Neural-network predictions for known or invented materials (not simulated directly):

When a LiNbO₂ (0001) [P6₃/mmc]/SiGe (110) [F4̄3m] stack is calculated with ML-r2SCAN+rVV10 with HSE06 band edges, the VBO (LiNbO₂ − SiGe) is 0.06 eV.